Predictions of a model fitted to DFT for known or invented materials (not simulated directly)

[ML-r²SCAN with HSE06 band edges] Ti4P3 deposited on Ge(111) (remark: this method failed a lab check): electron barrier = 0.5 eV
[ML-r²SCAN with HSE06 band edges] ScGa2 deposited on β-Ga2O3(100) (remark: this method failed a lab check): electron barrier = 0.0 eV
[ML-r²SCAN with HSE06 band edges] PtIn2 deposited on InAlAs2(001) (remark: this method failed a lab check): electron barrier = 0.7 eV
[ML-r²SCAN with HSE06 band edges] Mg deposited on F-terminated diamond(111) (remark: this method failed a lab check): electron barrier = 0.4 eV
[ML-r²SCAN with HSE06 band edges] AuPb2 deposited on AlAs(001) (remark: this method failed a lab check): electron barrier = 1.1 eV
[ML-r²SCAN with HSE06 band edges] La4Rh3 on ZnO(000-1) (remark: this method failed a lab check): electron barrier = -0.1 eV
[ML-r²SCAN with HSE06 band edges] Hf3Rh5 on AlGaN2(000-1) (remark: this method failed a lab check): electron barrier = 1.9 eV
[ML-r²SCAN with HSE06 band edges] Yb on c-BN(001) (remark: this method failed a lab check): electron barrier = 3.4 eV
[ML-r²SCAN with HSE06 band edges] CoP deposited on AlGaN2(10-10) (remark: this method failed a lab check): electron barrier = 1.5 eV
[ML-r²SCAN with HSE06 band edges] Ti3Rh5 deposited on β-Ga2O3(100) (remark: this method failed a lab check): electron barrier = 0.4 eV
[ML-r²SCAN with HSE06 band edges] Ni2Si on AlN(10-10) (remark: this method failed a lab check): electron barrier = 2.7 eV
[ML-r²SCAN with HSE06 band edges] ZrMo2 deposited on Ga2AsSb(001) (remark: this method failed a lab check): electron barrier = 0.0 eV